Calculated results with some random noise added

Task: estimate the approximate HSE06 result for a single Cl atom replacing O as a nearest neighbour of the H_i defect in cuprite Cu2O (remark: the host may rearrange around Cl_O(-1); the host may rearrange around H_i(-1)).
Answer: binding energy of the pair in charge state -2 0.41 eV

Q: What does approximate HSE06 give for the N_C-P_C complex in 4H-SiC?
A: The defect-pair binding energy for N_C(+1) + P_C(+1) + e⁻ → N_C–P_C(+1) is -0.17 eV.

Task: estimate the approximate HSE06 result for the 1NN complex of a single N atom replacing O with Mo on the In sublattice in bixbyite In2O3.
Answer: binding energy for all-neutral constituents 1.97 eV

Q: What does approximate HSE06 give for interstitial H next to interstitial O in beta-Si3N4 (space group P63/m) (remark: the host may rearrange around H_i–O_i(-1); the host may rearrange around O_i(-2))?
A: The fixed-charge binding energy (q = -1) is 2.97 eV.

Q: What does approximate HSE06 give for Sr on Hf's site next to Sr on Hf's site in polar orthorhombic HfO2?
A: The binding energy (positive if they attract) (Sr_Hf(-1) + Sr_Hf(0) → Sr_Hf–Sr_Hf(-1)) is 0.6 eV.

Q: What does approximate HSE06 give for the Cd monovacancy with substitutional As on the Te site as its nearest neighbour in zinc-blende CdTe (remark: the host may rearrange around As_Te–v_Cd(0); As_Te–v_Cd can rearrange into a lower defect)?
A: The neutral binding energy is 0.71 eV.

Task: estimate the approximate HSE06 result for Mg on Al's site next to Zr on Al's site in wurtzite AlN (space group P63mc).
Answer: complex binding energy, Mg_Al(-1) + Zr_Al(0) → Mg_Al–Zr_Al(-1) 0 eV

Q: What does approximate HSE06 give for the Si_Ga substitutional defect next to one S atom in place of a host O atom in β-Ga2O3 (remark: S_O–Si_Ga(+7) may not be converged; the host may rearrange around S_O–Si_Ga(+7); S_O(+4) may not be converged; the host may rearrange around S_O(+4))?
A: The binding energy (positive if they attract) (S_O(+4) + Si_Ga(+1) + 2 h⁺ → S_O–Si_Ga(+7)) is -1.74 eV.

Q: What does approximate HSE06 give for the nearest-neighbour configuration of substitutional Al on the Zn site and Sn substituting for Zn in wurtzite ZnO?
A: The binding energy of the complex formed via Al_Zn(+1) + Sn_Zn(+2) → Al_Zn–Sn_Zn(+3) is -0.6 eV.

Task: estimate the approximate HSE06 result for Ge on Si's site next to Ge on Si's site in α-quartz SiO2 (remark: Ge_Si–Ge_Si(-2) has rearranged away from the named sites; some electrons of Ge_Si–Ge_Si(-2) may be the host's own; the host may rearrange around Ge_Si–Ge_Si(-2)).
Answer: binding energy of the complex formed via Ge_Si(-1) + Ge_Si(-1) → Ge_Si–Ge_Si(-2) 0.51 eV

Q: What does approximate HSE06 give for Al occupying one Ga site directly beside a single C atom replacing Ga in wurtzite GaN (space group P63mc)?
A: The pair binding energy for a Fermi level at mid-gap is -0.13 eV.

Task: estimate the approximate HSE06 result for F substituting for O and a single Mg atom replacing Hf side by side in HfZrO4 (space group Pc) (an ordered alloy).
Answer: energy gain upon F_O(+1) + Mg_Hf(-2) → F_O–Mg_Hf(-1) 0.83 eV